Read every value below as a machine-learned estimate of what the stated method would give, not as a calculation or measurement. Some random noise has been added.

[surrogate DFT-HSE06] The binding energy E_b (neutral pair from neutral constituents, isolated defects minus complex) for a pair made of a manganese-on-germanium substitution and interstitial palladium (Mn_{Ge}–Pdᵢ) in zinc-blende SiGe (F4̄3m, alloy in an ordered configuration) is about 1.7 eV.
The surrogate DFT-HSE06 value of the total complex binding energy (summed formation energies of the neutral constituents minus that of the neutral cluster) for a complex of one vacancy and four Be on adjoining lattice sites in silicon is 6.4 eV.
If surrogate DFT-r2SCAN is used for TiO2(101) (rutile type) coated with Co(0001), with 4.0 atoms of F per square nanometre at the boundary (remark: not checked against measurements), the resulting relaxed work of separation (cost per unit area of detaching the film, with the impurity on the more favourable face) is about 1.2 J/m².
The table lists the surrogate DFT-r2SCAN work of separation (relaxed separated slabs minus the joined interface, per unit area, with the impurity on its preferred side) for Ta-terminated CuAl2-type Ta2B(001) coated with Re(0001), with H at a dose of 9.0e14 cm^-2 at the boundary (remark: not checked against measurements) as 3.8 J/m².
Density functional theory with surrogate r2SCAN+rVV10 puts the relaxed film-substrate work of separation for Ce(001) in contact with Zr-terminated aluminium diboride-type ZrB2(0001) across an interface containing 3.8e14 atoms/cm² of C (remark: this method has passed no lab check, and failed one on pairs that react) at 3.2 J/m².
The film-substrate work of separation (including relaxation, with the impurity remaining on the surface where it is more stable) obtained with surrogate r2SCAN+rVV10 for a layer of AgMg(110) on a substrate of ilmenite-type ZnTiO3(0001) with 1.1e15 atoms/cm² of F sandwiched between them (remark: this method failed a lab check: a work of adhesion's change between two substrates) is 1.3 J/m².
Our surrogate DFT-HSE06 estimate of the interstitial detachment energy (cost of moving the added interstitial far from the cluster, all species neutral) for an interstitial S atom attached to the vacancy-dopant cluster Sn3V in diamond cubic Si (Fd-3m) is 3.7 eV.
If you need the segregation energy (energy change on moving the dopant from inside the semiconductor to its most stable interface site) for Ta at an interstitial site at the interface of Ir on Si(110) (remark: an idealized interface), surrogate DFT-r2SCAN gives -2.25 eV.
If surrogate DFT-r2SCAN is used for Cr(110) on rock salt-type VC(001) with 1.3e15 atoms/cm² of Cl trapped beneath the film (remark: not checked against measurements), the resulting relaxed separation work is about 0.37 J/m².
